SnMn$_3$O$_6$ (#146) by ML-r²SCAN+U → elastic shear modulus 70 GPa
V5MoZnSn (Pmm2) by ML-r2SCAN meta-GGA → elastic shear modulus 66 GPa
PbHfO$_3$ (lead hafnium oxide) (#87), (1 1 0) face by an ML model of the study of adsorption in HSE06 (starting from r²SCAN's structures) → ΔE$_{ads}$(OH) at the HSE06 level 1.90 eV
Be$_2$AlSbTe$_2$ (#47) by ML-r²SCAN+rVV10 → heat of formation -0.25 eV per atom
Ti$_8$C$_2$N (#12) by ML-r2SCAN meta-GGA → predicted E$_{gap}$ 0.00 eV
Mo2B on 4H-SiC(0001) by ML-r²SCAN with HSE06 band edges (remark: this method failed a lab check) → electron Schottky barrier 1.15 eV
Zn$_2$CdHgF$_8$ (#14) by ML-HSE06 hybrid DFT → predicted E$_{gap}$ 4.29 eV
SnHg$_2$AlSe$_4$ (#82) by ML-r²SCAN+rVV10 (remark: without LO-TO splitting) → highest phonon wavenumber at q = 0 (without LO–TO splitting) 345 cm-1
CaSn(CO$_3$)$_2$ (#18) by ML-r2SCAN meta-GGA → electron effective mass 2.21 m_e
strontium in copper at 450 K by ML-r2SCAN meta-GGA → GB segregation free energy -1.99 eV
CuTe/Si(110) contact by ML-r2SCAN meta-GGA → interface energy 0.58 J/m²
melt-quenched amorphous GeO$_x$N$_y$ (O:N = 60:40) by an ML model of a learned potential → volumetric mass density 3.89 g/cm^3
melt-quenched amorphous Sn$_{0.54}$Zn$_{0.34}$Si$_{0.12}$O$_{1.66}$ by ML-r²SCAN+rVV10 (remark: a learned potential made the glass) → tensile modulus 111 GPa
R-3c InF3(01-12) on P-3m1 ZrS2(0001) by ML-r²SCAN+rVV10 with HSE06 band edges → valence band offset ΔE$_v$ (positive if lower in the substrate) -4.29 eV
melt-quenched amorphous Nb$_{0.88}$Zr$_{0.1}$Y$_{0.02}$O$_{2.43}$ by ML-r2SCAN meta-GGA (remark: a learned potential made the glass) → ε$_s$ 23.7
ScNbO$_4$ (scandium orthoniobate) (#141) by ML-GW (G₀W₀@HSE06) → predicted E$_{gap}$ 5.84 eV
PuSe$_2$ (plutonium diselenide) (#129) by ML-r2SCAN meta-GGA → elastic shear modulus 33.7 GPa
HfSO$_3$ (#148) by ML-HSE06+D3 → predicted E$_{gap}$ 4.06 eV
Ag$_3$AuSe$_2$ (#214), F dopant on a Se site (F$_{\mathrm{Se}}$), under the most favorable growth conditions for the defect by ML-r²SCAN with HSE06 band edges (remark: further charges may be stable) → formation energy with the Fermi level at midgap 1.06 eV
Pt4AgSn5 (Cmcm), (001) surface by ML-RPBE → RPBE E$_{ad}$(OH) 0.19 eV
AgIn3As2Se2 (P-4m2), (001) surface by ML-r²SCAN+rVV10 → ionization potential (IP) 5.74 eV
Cs$_2$Te (dicesium telluride) (#225), (3 3 1) face by ML-r2SCAN meta-GGA → surface energy γ 0.14 J/m²
Sr4Ge3B8IrRh6 (F-43m) by ML-r2SCAN meta-GGA → heat of formation -0.54 eV per atom
KTa0.5Nb0.5O3/PbSnO3 on Ca0.5Pb0.5HfO3(001) by an ML model of a dielectric-dependent hybrid with spin–orbit coupling (remark: this method failed a lab check) → conduction band offset ΔE$_c$ (positive if lower in the first layer) 0.30 eV